formula & symmetry & system & functional & remark & result \\
\hline
gallium nitride–a-Hf0.8Ge0.2O1.1P0.47 interface & - & - & ML-r²SCAN with hybrid band edges & a learned potential made the glass; this method failed a lab check & CBO (Hf0.8Ge0.2O1.1P0.47 − GaN) 1.00 eV \\
BiMgVO5 & P2_1/c, #14 & Sn_Bi center & ML-r²SCAN with HSE06 band edges & further charges may be stable & E(+/0) - E_VBM 2.21 eV \\
In on Ga2AsSb(110) & - & - & ML-DFT-r2SCAN & - & areal energy density of the interface 0.25 J/m² \\
Zr2Ni3CuAl2 & P3m1 & - & ML-DFT-r2SCAN & - & plasma energy ħω_p 3.52 eV \\
titanium carbide (100) [Fm-3m]/zinc phosphide (001) [P4_2/nmc] & - & - & ML-r²SCAN+rVV10 with HSE06 band edges & this method failed a lab check & electron injection barrier 1.01 eV \\
glassy hafnium aluminum zirconium oxynitride (Al/(Hf+Al+Zr) = 0.27, Zr/(Hf+Al+Zr) = 0.08, N/(N+O) = 0.5) & - & - & ML-r²SCAN with HSE06's shift & a learned potential made the glass; this method failed a lab check & estimated Tauc optical gap 3.37 eV \\
tantalum trialuminide deposited on O-terminated diamond (110) & - & - & ML-r²SCAN with HSE06 band edges & this method failed a lab check & electron injection barrier 3.11 eV \\
TaTe2 (110) & P4_2/mnm, #136 & - & ML-DFT-r2SCAN & - & E_vac − EF 4.71 eV \\
Ba4Sc7Mn4S19 & F222 & neutral S vacancy, S-rich & ML-DFT-r2SCAN & - & defect formation energy 3.04 eV \\
Rb2Ba13In6P4 & P222, #16 & - & ML-DFT-r2SCAN & - & modulus of rigidity 11.4 GPa \\
calcium iodide (0001) [P-3m1] with a ScPdSb (110) [F-43m] overlayer & - & - & ML-r²SCAN+rVV10 & this method failed a lab check & work of interfacial separation 0.29 J/m² \\
R-3m Sr2NI(10-14) on Ibam Ba2ZnBi2(010) & - & - & ML-r²SCAN+rVV10 with HSE06 band edges & - & VBO (Sr2NI − Ba2ZnBi2) -1.79 eV \\